Values estimated by a neural network for possibly hypothetical materials

ML-r2SCAN+rVV10 run on orthorhombic Rb2MnVS4 [Fddd] finished: magnetisation = 0.055 T
ML-r2SCAN+U run on monoclinic CaFeScO4 [P21/c] finished: magnetisation = 0.001 T
ML-DFT-r2SCAN run on tetragonal ThFe2GeC [P4mm] finished: magnetisation = 0.000 T
ML-DFT-r2SCAN run on orthorhombic Ni6IrCu [Fmmm] finished: magnetisation = 0.662 T
ML-DFT-r2SCAN run on orthorhombic Ra4CaCuSi8B4O28 [Fmm2] finished: magnetisation = 0.023 T
ML-DFT-r2SCAN run on tetragonal CaLa3Fe2Ti2Cu2N6 [P4mm] finished: magnetisation = 0.014 T
ML-DFT-r2SCAN run on tetragonal FeGe4 [P4/mmm] finished: magnetisation = 0.002 T
ML-DFT-r2SCAN run on rhombohedral Ni6HgIn [R3m] finished: magnetisation = 0.245 T